Surrogate-model predictions

At the ML-estimated hybrid DFT (HSE06) level, Be on Hf's site next to a vacancy of O in monoclinic HfO2 (P21/c) shows a pair binding energy (Fermi level at the host's own trapped hole's level, energy cost of separating the pair) of 0.93 eV.
According to ML-estimated hybrid DFT (HSE06), the arsenic–scandium complex (As_Hf–Sc_Zr) in HfZrO₄ (HZO) (Pc, No. 7) (ordered mixed crystal) has a pair binding energy (neutral pair from neutral constituents, energy cost of separating the pair) of 3.31 eV.
According to estimated hybrid DFT (HSE06), the indium–tin complex (In_Ga–Sn_Ga) in GaN (gallium nitride) has a pair binding energy (neutral pair from neutral constituents, energy cost of separating the pair) of -0.02 eV.
According to ML-hybrid DFT (HSE06), interstitial Cl next to interstitial vanadium (V, which isn't a vacancy) in 4H-SiC (P63mc) has a pair binding energy (neutral pair from neutral constituents, energy cost of separating the pair) of 2.23 eV.
According to surrogate hybrid DFT (HSE06), the indium–nitrogen complex (In_Zr–N_O) in monoclinic zirconium dioxide (P2₁/c, No. 14) has a pair binding energy (In_Zr⁻¹ + N_O⁻¹ -> (In_Zr-N_O)⁻², energy cost of separating the pair) of -0.17 eV.
According to ML-hybrid DFT (HSE06), the tin–tellurium complex (Sn_Ge–Te_Ge) in Ge (germanium) has a pair binding energy (neutral pair from neutral constituents, energy cost of separating the pair) of 0.06 eV.
According to estimated hybrid DFT (HSE06), the beryllium–tin complex (Be_Al–Sn_Al) in corundum (aluminum oxide) has a pair binding energy (Be_Al⁻¹ + Sn_Al⁺¹ -> (Be_Al-Sn_Al)⁰, energy cost of separating the pair) of 0.77 eV.
At the ML-estimated hybrid DFT (HSE06) level, Ag on Si's site next to P on Si's site in diamond cubic Si (Fd-3m) shows a pair binding energy (neutral pair from neutral constituents, energy cost of separating the pair) of 1.51 eV.
At the ML-hybrid DFT (HSE06) level, the silicon–zirconium complex (Si_La–Zr_Al) in rhombohedral perovskite LAO shows a pair binding energy (Fermi level at the valence band maximum, energy cost of separating the pair) of 0.11 eV.
According to estimated hybrid DFT (HSE06), F on N's site next to Lu on Si's site in Si2N2O (Cmc21) has a pair binding energy (F_N⁻² + Lu_Si⁻¹ -> (F_N-Lu_Si)⁻³, energy cost of separating the pair) of -0.05 eV.
At the ML-predicted hybrid DFT (HSE06) level, Ca on Si's site next to Sn on Si's site in beta-Si3N4 (P63/m) shows a pair binding energy (Fermi level in the middle of the gap, energy cost of separating the pair) of -0.06 eV.